Surrogate-model predictions

We ran surrogate r2SCAN+rVV10 on the NiSb(10-11)/PbS(100) interface (remark: this method failed a lab check: work of separation) and found that its work of separation is 1.29 J/m^2. When the BaMoO3(110)/Sb2Se3(101) interface is calculated with surrogate r2SCAN+rVV10 (remark: this method failed a lab check: work of separation), the work of separation is 0.68 J/m^2. When the Mo3Si(111)/Ti5Si4(100) interface is calculated with surrogate r2SCAN+rVV10, the work of separation is 4.52 J/m^2. When the ThGe(100)/PtCoO2(0001) interface is calculated with surrogate r2SCAN+rVV10, the work of separation is 5.05 J/m^2. When I4/mmm La2O2Te(103) on Fm-3m GeTe(110) is calculated with surrogate r2SCAN+rVV10, the work of separation is 0.54 J/m^2. When the Nb3Se4(10-10)/PtSn(10-10) interface is calculated with surrogate r2SCAN+rVV10, the work of separation is 1.34 J/m^2. We ran surrogate r2SCAN+rVV10 on C2/m CuAl(001) on P4/nmm ThOSe(001) (remark: this method failed a lab check: work of separation) and found that its work of separation is 0.95 J/m^2. We ran surrogate r2SCAN+rVV10 on P6/mmm VB2(10-12) on R-3m Bi(01-12) and found that its work of separation is 2.19 J/m^2. When the Ag2F(01-11)/SiTe2(0001) interface is calculated with surrogate r2SCAN+rVV10, the work of separation is 0.9 J/m^2. When the Pt3Si(11-1)/Pt(100) interface is calculated with surrogate r2SCAN+rVV10, the work of separation is 3.91 J/m^2. When the Ta2AlC(0001)/NaN3(11-20) interface is calculated with surrogate r2SCAN+rVV10 (remark: this method failed a lab check: work of separation), the work of separation is 0.82 J/m^2. We ran surrogate r2SCAN+rVV10 on the FePt(001)/TiSe2(0001) interface and found that its work of separation is 1.61 J/m^2. When the TaSi2(0001)/InAs(111)A interface is calculated with surrogate r2SCAN+rVV10 (remark: this method failed a lab check: work of separation), the work of separation is 1.7 J/m^2. We ran surrogate r2SCAN+rVV10 on the Pd7Se4(010)/TiGa3(112) interface and found that its work of separation is 2.65 J/m^2. When the rhombohedral LaAlO3(11-20)/MgTiO3(01-12) interface is calculated with surrogate r2SCAN+rVV10, the work of separation is 1.71 J/m^2. When the Cu(111)/cubic GaN(100) interface is calculated with surrogate r2SCAN+rVV10 (remark: this method failed a lab check: work of separation), the work of separation is 3.26 J/m^2.